A fitted model's guesses:

We ran ML-r²SCAN on orthorhombic Rh3Ir5Mo5Ni2V3Mg2 in #47 (remark: probably metallic, and in good metals electrons carry most of the heat) and found that its minimum lattice thermal conductivity is 1.14 W/(m K). When cubic Co2CrMg in #225 is calculated with ML-r²SCAN, the interband ε2 (1.25 eV) is 30.2. We ran ML-r2SCANh on monoclinic GaMgO2 in #11 and found that its magnetic moment is 0.000 μB/atom. When tetragonal LuLiF4 in #88 is calculated with ML-r²SCAN, the hole mass (along c) is 9.8 m_e.